ML estimates for real and hypothetical materials (not calculations):

With ML-r2SCAN+rVV10, we obtain for PNbLaOx glass (P:Nb:La = 58:36:6) (remark: a learned potential made the glass) a volumetric mass density of 3.48 g/cm³.
With ML-DD-r2SCANH with spin-orbit coupling, we obtain for LiPaNpO6 (space group P-31c, no. 163) a predicted E_gap of 4.05 eV.